Properties predicted by machine learning for possibly hypothetical materials (not first-principles results)

When ZnAs(100) [Pbca] with a TiN(100) [Fm3̄m] overlayer is calculated with ML-r²SCAN+rVV10 with HSE06 band edges (remark: this method failed a lab check), the n-type Schottky barrier is 0.5 eV. We ran ML-r2SCAN on tetragonal YTaO₄ [I4₁/a] and found that its low-frequency dielectric constant is 19. When KTaO3/Ba0.5Sr0.5GeO3 on NdGaO3(001) is calculated with an ML model of a dielectric-dependent hybrid+SOC (remark: this method failed a lab check), the conduction-band edge of the second layer above that of the first layer is -1.7 eV. When Li2BeO2 [Ibam] is calculated with ML-r2SCAN, the low-frequency dielectric constant is 8. When a-(MgO)₀.₆₀₈(SiO₂)₀.₃₆₁(La₂O₃)₀.₀₃₁ is calculated with an ML model of a learned potential, the density is 3.1 g cm⁻³. We ran ML-r²SCAN+rVV10 with HSE06 band edges on TiO₂(110) [P4₂/mnm] with a PtSi(101) [Pnma] overlayer (remark: this method failed a lab check) and found that its n-type Schottky barrier is 0.5 eV. When Si0.28125Ge0.6875Sn0.03125/AlAs on Si0.71875Ge0.28125(001) is calculated with ML-HSE06+SOC (remark: this method failed a lab check), the conduction-band edge of the second layer above that of the first layer is -0.1 eV. We ran ML-HSE06 on rhombohedral Cs₃BSe₃ [R3̄c] and found that its estimated E_gap is 3.1 eV. We ran ML-HSE06+SOC on In0.5Ga0.5As/Al0.5625Ga0.4375As0.9375Sb0.0625 on InP(001) (remark: this method failed a lab check) and found that its conduction-band edge of the second layer above that of the first layer is 0.7 eV. We ran ML-HSE06 on Fe_Mo in rhombohedral MoSe₂ [R3m] (remark: further charges may be stable) and found that its (+/0) thermodynamic transition level above the valence band edge is 0.1 eV. We ran ML-r2SCAN on the (102̄) monoclinic TlGdP₂S₆ surface [P2₁] and found that its surface formation energy is 0.2 J/m². When amorphous Al78Y12B10 oxynitride with 7% N is calculated with ML-r2SCAN (remark: a learned potential made the glass), the static dielectric constant is 9.